## Ag₅Al₆ (space group #12)
ML-r2SCAN results
mean sound speed: 2.70 km/s

## MgNiPd₆ (space group #123)
ML-r2SCAN results
mean sound speed: 2.48 km/s